Task: estimate the ML-r²SCAN+rVV10 result for orthorhombic Ba₈Al₄Bi₅As₅ (Fddd).
Answer: shear modulus 19.0 GPa